# Learned estimates of DFT results for real and hypothetical materials (not simulated directly)

We ran ML-DFT-r2SCAN on Na3OsNb2O9 (space group P63/mmc) and found that its mass density is 5.53 g/cm^3.

When Ce3Ca16As5S13 (space group C2, monoclinic) is calculated with ML-DFT-r2SCAN, the r2SCAN gap without SOC is 0.68 eV.